Neural-network predictions for real and hypothetical materials:

At the ML-HSE06 with spin–orbit coupling level, Ge0.875Sn0.125/Si0.21875Ge0.6875Sn0.09375 on Si(001) (remark: this method failed a lab check) shows a valence band step from Si0.21875Ge0.6875Sn0.09375 to Ge0.875Sn0.125 of 0.3 eV. According to ML-HSE06 with spin–orbit coupling, the Mg0.375Cd0.125Zn0.5O/AlN heterojunction on GaN(0001) (remark: this method failed a lab check) has a valence band step from AlN to Mg0.375Cd0.125Zn0.5O of 0.3 eV. According to ML-HSE06 with spin–orbit coupling, In0.25Ga0.75As0.6875Sb0.3125/In0.8125Al0.1875P on In0.125Al0.875Sb(001) (remark: this method failed a lab check) has a valence band step from In0.8125Al0.1875P to In0.25Ga0.75As0.6875Sb0.3125 of 0.6 eV. At the ML-HSE06 with spin–orbit coupling level, the InGaAs (37.5% In)/In0.125Al0.1875Ga0.6875As heterojunction on GaAs(001) (remark: this method failed a lab check) shows a valence band step from In0.125Al0.1875Ga0.6875As to In0.375Ga0.625As of 0.2 eV. At the ML-HSE06 with spin–orbit coupling level, the InAsP (87.5% P)/In0.9375Ga0.0625As0.5625P0.4375 heterojunction on GaAs(001) (remark: this method failed a lab check) shows a valence band step from In0.9375Ga0.0625As0.5625P0.4375 to InAs0.125P0.875 of -0.3 eV. According to ML-HSE06 with spin–orbit coupling, the In0.6875Al0.3125As0.875P0.125/Hg0.375Cd0.625S0.0625Se0.9375 heterojunction on InP(110) (remark: this method failed a lab check) has a valence band step from Hg0.375Cd0.625S0.0625Se0.9375 to In0.6875Al0.3125As0.875P0.125 of 0.2 eV. At the ML-HSE06 with spin–orbit coupling level, the AlSb/InAlSb (37.5% In) heterojunction on GaSb(001) (remark: this method failed a lab check) shows a valence band step from In0.375Al0.625Sb to AlSb of -0.3 eV. At the ML-HSE06 with spin–orbit coupling level, the InGaP (18.75% In)/Al0.375Ga0.625As0.1875P0.8125 heterojunction on GaAs(110) (remark: this method failed a lab check) shows a valence band step from Al0.375Ga0.625As0.1875P0.8125 to In0.1875Ga0.8125P of 0.1 eV. According to ML-HSE06 with spin–orbit coupling, the In0.125Ga0.875As0.1875Sb0.8125/ZnTe heterojunction on GaSb(001) (remark: this method failed a lab check) has a valence band step from ZnTe to In0.125Ga0.875As0.1875Sb0.8125 of 0.7 eV. According to ML-HSE06 with spin–orbit coupling, the GaSb/GaP heterojunction on InAs(001) (remark: this method failed a lab check) has a valence band step from GaP to GaSb of 0.5 eV. At the ML-HSE06 with spin–orbit coupling level, Hg0.5625Zn0.4375S/Si0.6875Ge0.28125Sn0.03125 on Si0.5Ge0.5(001) (remark: this method failed a lab check) shows a valence band step from Si0.6875Ge0.28125Sn0.03125 to Hg0.5625Zn0.4375S of -0.8 eV. At the ML-HSE06 with spin–orbit coupling level, In0.0625Ga0.9375As/Hg0.5Zn0.5S0.625Se0.375 on GaP(001) (remark: this method failed a lab check) shows a valence band step from Hg0.5Zn0.5S0.625Se0.375 to In0.0625Ga0.9375As of 0.8 eV. At the ML-HSE06 with spin–orbit coupling level, the GeSn (6.25% Sn)/GaAsSb (62.5% Sb) heterojunction on ZnSe(001) (remark: this method failed a lab check) shows a valence band step from GaAs0.375Sb0.625 to Ge0.9375Sn0.0625 of 0.0 eV. According to ML-HSE06 with spin–orbit coupling, the AlGaAs (62.5% Al)/MgHgSe (31.25% Mg) heterojunction on ZnSe(001) (remark: this method failed a lab check) has a valence band step from Mg0.3125Hg0.6875Se to Al0.625Ga0.375As of 0.0 eV. At the ML-HSE06 with spin–orbit coupling level, In0.3125Al0.375Ga0.3125As/In0.75Ga0.25P on InP(001) (remark: this method failed a lab check) shows a valence band step from In0.75Ga0.25P to In0.3125Al0.375Ga0.3125As of 0.2 eV. At the ML-HSE06 with spin–orbit coupling level, the Al0.75Ga0.25As0.6875Sb0.3125/CdSTe (6.25% Te) heterojunction on GaAs(001) (remark: this method failed a lab check) shows a valence band step from CdS0.9375Te0.0625 to Al0.75Ga0.25As0.6875Sb0.3125 of 1.3 eV.